crystal; space group; case; theory; remark; result
Mg3Cd3Hg6Se4O8; P-1; -; ML-DFT-r2SCAN; -; electronic part of the relative permittivity (ε_el) 6.69
Li8ScCuSe3S6; P21/c; -; ML-DFT-r2SCAN; -; electron effective mass 0.52 m_0
ScGeF7; Imma; -; ML-DFT-r2SCAN; -; electron effective mass 2.27 m_0
ScMo2Si; R-3m; (01-18) surface; ML-DFT-r2SCAN; -; WF 3.83 eV
VNi2Ga/Ga2AsP(001) Schottky contact; -; -; ML-DFT-r2SCAN; -; interfacial energy σ 0.67 J m⁻²
Ca3EuSe4; I4/mmm; neutral Se vacancy, Se-rich; ML-r²SCAN+rVV10; -; formation enthalpy 5.21 eV
KCuCO3; Cmce; -; ML-DFT-r2SCAN; -; hole effective mass m_p* 2.71 m_0
amorphous gallium-germanium-arsenic-selenium-sulfur (17 at.% Ga, 25 at.% Ge, 10 at.% As, 29 at.% Se and 19 at.% S); -; -; an ML model of a learned potential; -; ρ 4.32 g/cm3
LaAsO4; I41/amd; -; ML-DFT-HSE06; -; estimated energy band gap 6.14 eV
K2Li2Mn2AuBr12; P3121; -; ML-r²SCAN+U+rVV10; -; estimated energy band gap 0.13 eV
TlCdSi5H8Cl7; Pnma; -; ML-r²SCAN and r²SCAN+rVV10; -; electronic part of the relative permittivity (ε_el) 3.25
beryllium magnesium sulfide (BeMg4S5); R3m; -; ML-DFT-r2SCAN; -; lattice contribution to the thermal conductivity at 300 K (directional average, single isotope per element, r2SCAN + BTE) 17.0 W/(m·K)
Ba7Sr8TaO4(O2)14; P1; -; ML-DFT-HSE06; -; estimated energy band gap 1.46 eV
cobalt nickel boride (CoNi2B); Cmcm; -; ML-r²SCAN, quasi-harmonic to first order; -; mean linear thermal expansion coefficient at 300 K from r2SCAN 10.6 ×10⁻⁶ K⁻¹
BaSnO3/Pb0.5Ba0.5ZrO3 heterojunction, coherently strained to (001)-oriented Ca0.5Pb0.5Zr0.5Hf0.5O3; -; -; an ML model of a dielectric-dependent hybrid + spin-orbit coupling; this method failed a lab check; VBO (first layer − the second layer) -1.23 eV
CaB2TeO6; P32; -; ML-DFT-r2SCAN; -; electron effective mass 1.92 m_0
SrO; Fm-3m; In on Sr's site; ML-DFT-HSE06; further charges may be stable; (+/0) level relative to the valence band maximum 3.92 eV
SrSiAs2; I-42d; -; ML-r²SCAN and r²SCAN+rVV10; -; electronic part of the relative permittivity (ε_el) 9.6
BiZn2O2(VO4); Pnma; -; ML-DFT-HSE06; -; electronic part of the relative permittivity (ε_el) 4.15
film of Bi2Te3(0001) on SnO2(110); -; -; ML-r²SCAN+rVV10 with HSE06 band edges; -; VBO (film − the substrate) 2.90 eV
SrCa/a-Al2O3 stack; -; -; ML-DFT-r2SCAN; "a learned potential made the glass; this method failed a lab check"; EWF 3.25 eV
MoTe2 monolayer/IrTe2; -; -; ML-r²SCAN+rVV10 with HSE06 band edges; this method failed a lab check; φ_Bn 0.87 eV
Cu(110)/hexagonal CdS(11-20) stack; -; -; ML-r²SCAN+rVV10; this method failed a lab check; work of separation 1.39 J m⁻²
indium gallium chromium sulfide (InGa2CrS6); C2/c; vacant sulfur site, Δμ at the growth limit of lowest defect ΔH_f; ML-r²SCAN+rVV10 with HSE06 band edges; further charges may be stable; ΔH_f (E_F = E_VBM + E_g/2) 1.30 eV
film of As2Te3(201) on ScAlN2(110) [wurtzite (10-10)]; -; -; ML-r²SCAN+rVV10 with HSE06 band edges; -; VBO (film − the substrate) 1.11 eV
Cr2AlC(0001) on a GeS(001) substrate; -; -; ML-r²SCAN+rVV10 with HSE06 band edges; this method failed a lab check; φ_Bn 1.01 eV
barium niobium fluoride (BaNbF6); Pnma; -; ML-DFT-r2SCAN; -; estimated energy band gap 0.81 eV
Al0.875Ga0.125As0.875P0.125/In0.6875Al0.3125As0.5P0.5 on Zn0.875Cd0.125Se(001); -; -; ML-HSE06 + spin-orbit coupling; this method failed a lab check; CBO (second layer − the first layer) -0.09 eV
bilayer of FeOCl; -; -; ML-r²SCAN+rVV10; this method failed a lab check; work of separation 0.222 J m⁻²
crystalline Zr3Ti/a-Al2O3 stack, with 7 interfacial O atoms per nm²; -; -; ML-DFT-r2SCAN; a learned potential made the glass; unrelaxed work of separation 2.38 J m⁻²
(H3O)LiSO4; Pna21; nitrogen atom occupying an oxygen lattice site; ML-DFT-HSE06; further charges may be stable; (+/0) level relative to the valence band maximum 1.87 eV
Gd3AsO7; Cmcm; -; ML-r²SCAN and HSE06; -; electronic part of the relative permittivity (ε_el) 4.04